## FeMnGe<sub>2</sub> (P2<sub>1</sub>/m)
ML-r2SCAN results
shear modulus: 58 GPa

## Y3Se4 (Pm-3m)
ML-r2SCAN results
bulk modulus: 69 GPa

## LaNi2 (Fd-3m)
ML-r2SCAN results
resistivity at 300 K: 30.5 μΩ cm

## CrZnIn<sub>6</sub> (P4/mmm)
ML-r2SCAN results
bulk modulus: 52 GPa

## Ho<sub>2</sub>IrO<sub>2</sub> (I4/mmm)
ML-r2SCAN results
shear modulus: 62 GPa

## Hg0.4375Cd0.5625S0.6875Se0.3125/GaAs0.1875Sb0.8125 on InAs(110)
ML-HSE06 with spin–orbit coupling results
remark: this method failed a lab check
hole barrier from the first layer into the second: -1.26 eV

## Co<sub>4</sub>Pd (Fmmm), (001) slab
ML-RPBE results
adsorption energy of H by RPBE: -0.27 eV

## HfU<sub>4</sub>N<sub>6</sub> (C2/m)
ML-r2SCAN results
formation energy: -1.67 eV per atom

## P4/n SrBr2(110) on Fm-3m Rb2O(100)
ML-r2SCAN+rVV10 results
remark: this method failed a lab check
work of separation: 0.60 J/m²

## Mg<sub>3</sub>Au<sub>4</sub>Ga<sub>4</sub> (Immm)
ML-r2SCAN results
plasma frequency: 6.03 eV

## bilayer ThLaTe<sub>6</sub>
ML-r2SCAN+rVV10 results
remark: this method failed a lab check
work of separation: 0.364 J/m²

## O-terminated diamond(110)–YIn<sub>3</sub> interface
ML-r2SCAN with HSE06 band edges results
remark: this method failed a lab check
electron barrier: 3.83 eV